Neural-network predictions for known or invented materials (not calculations)

| compound | method | remark | conduction offset (film less substrate) [eV] |
|---|---|---|---|
| R-3m Sr3P2O8(0001) on P-3m1 Ho2O2Se(0001) | ML-r²SCAN+rVV10 with HSE06 band edges | 4f levels left out | 1.84 |